A fitted model's guesses for known or invented materials:

Calculations on the (110) surface plane of Co2Ga4O9 (C2/m, No. 12) with ML-r²SCAN yield an ionization energy of 6.17 eV. Calculations on BiCuP2S6 (R-3, No. 148) with ML-r2SCAN+rVV10 yield an effective mass of electrons of 0.53 m0.